Machine-learning estimates, not calculations

1. rhombohedral LaAlO3 (space group R-3c), Nb on La's site next to interstitial K: estimated hybrid DFT (HSE06) association energy for Fermi energy at mid-gap (positive = bound) 0.1 eV
2. argutite (GeO2), pair made of a chlorine dopant on an oxygen site and interstitial vanadium: estimated hybrid DFT (HSE06) (remark: shallow levels aren't counted) (2+/+) defect level above the top of the valence band 3.03 eV
3. GaP (space group F-43m), N migration by the vacancy mechanism, zinc-blende, on P's site, paired with a vacancy of P, charge +3: estimated DFT (r2SCAN) migration barrier 2.2 eV
4. β-Ga2O3 (space group C2/m), Cu on Ga's site next to Hf on Ga's site: surrogate hybrid DFT (HSE06) (remark: shallow levels aren't counted) (+/0) defect level above the top of the valence band 1.31 eV
5. α-quartz SiO2 (space group No. 154), pair made of a boron dopant on a silicon site and a lithium dopant on a silicon site: ML-predicted hybrid DFT (HSE06) association energy for Fermi energy at the conduction band edge (positive = bound) -2.13 eV
6. 4H-SiC (space group P63mc), Pd on Si's site next to Y on C's site: ML-predicted hybrid DFT (HSE06) association energy for Pd_Si (q = -1) + Y_C (q = 0) ⇌ (Pd_Si-Y_C) (q = -1) (positive = bound) 1.63 eV
7. ZrO2 (space group P42/nmc), Ba migration by the interstitial mechanism, tetragonal, charge +2: ML-predicted DFT (r2SCAN) migration barrier 1.93 eV
8. CuAu-type GaInAs2, pair made of a lithium dopant on an indium site and a nickel dopant on a gallium site, long-range-ordered alloy: ML-estimated hybrid DFT (HSE06) association energy for Li_In (q = -1) + Ni_Ga (q = -1) ⇌ (Li_In-Ni_Ga) (q = -2) (positive = bound) -0.1 eV
9. InP, pair made of a carbon dopant on an indium site and a magnesium dopant on an indium site: ML-hybrid DFT (HSE06) association energy for Fermi energy at the valence band edge (positive = bound) 0.41 eV
10. diamond-cubic C, Br_i migration, q=0: ML-hybrid DFT (HSE06) migration barrier 4.83 eV
11. GaN (space group P63mc), Sr migration by the vacancy mechanism, wurtzite, on Ga's site, paired with a vacancy of Ga, charge -4: surrogate DFT (r2SCAN) migration barrier 2.61 eV
12. ZrHfO4 (space group No. 7), pair made of a cadmium dopant on a hafnium site and a gallium dopant on an oxygen site, long-range-ordered alloy: ML-hybrid DFT (HSE06) (remark: shallow levels aren't counted) (5+/3+) defect level above the top of the valence band 0.45 eV
13. GaAs, pair made of a cadmium dopant on a gallium site and an oxygen dopant on an arsenic site: ML-estimated hybrid DFT (HSE06) association energy for Fermi energy at mid-gap (positive = bound) 1.02 eV
14. 2H-MoS2 (space group No. 194), pair made of a lanthanum dopant on a molybdenum site and interstitial hydrogen: ML-hybrid DFT (HSE06) association energy for neutral pair from neutral constituents (positive = bound) 1.65 eV
15. C-type Y2O3, pair made of a germanium dopant on an yttrium site and a molybdenum dopant on an yttrium site: ML-estimated hybrid DFT (HSE06) association energy for Ge_Y (q = +1) + Mo_Y (q = +3) ⇌ (Ge_Y-Mo_Y) (q = +4) (positive = bound) 0 eV
16. MgO, migration of the As_O–Va_O pair, q=-1: estimated DFT (r2SCAN) migration barrier 4.64 eV
17. 2H-WSe2, pair made of a fluorine dopant on a selenium site and interstitial nitrogen: surrogate hybrid DFT (HSE06) (remark: shallow levels aren't counted) (2+/+) defect level above the top of the valence band 0.09 eV
18. ZnO, pair made of a strontium dopant on a zinc site and interstitial sodium: surrogate hybrid DFT (HSE06) association energy for Sr_Zn (q = 0) + Na_i (q = +1) ⇌ (Sr_Zn-Na_i) (q = +1) (positive = bound) 0.09 eV
19. YOF (space group R-3m), Si migration by the interstitial mechanism, rhombohedral, charge +4: estimated DFT (r2SCAN) migration barrier 2.24 eV
20. AlN, pair made of interstitial hydrogen and interstitial oxygen: ML-predicted hybrid DFT (HSE06) association energy for H_i (q = +1) + O_i (q = 0) ⇌ (H_i-O_i) (q = +1) (positive = bound) 0.78 eV
21. h-BN (space group P63/mmc), Hf on B's site next to Li on B's site: ML-estimated hybrid DFT (HSE06) association energy for Fermi energy at the conduction band edge (positive = bound) 0.14 eV
22. GaSb, migration of the W_Ga–Va_Ga pair, q=-1: estimated DFT (r2SCAN) migration barrier 1.97 eV
23. romarchite (SnO), pair made of a zirconium dopant on a tin site and interstitial manganese: surrogate hybrid DFT (HSE06) association energy for Zr_Sn (q = 0) + Mn_i (q = +3) ⇌ (Zr_Sn-Mn_i) (q = +3) (positive = bound) 0.24 eV
24. alpha-Al2O3 (space group No. 167), pair made of a potassium dopant on an aluminum site and a zirconium dopant on an aluminum site: ML-hybrid DFT (HSE06) (remark: shallow levels aren't counted) (0/-) defect level above the top of the valence band 1.54 eV